| crystal | symmetry | theory | minimum Drude plasma frequency over polarization directions [eV] |
|---|---|---|---|
| Ba4 Hg5 Sn2 | C2221, no. 20 | ML-r²SCAN+rVV10 | 1.35 |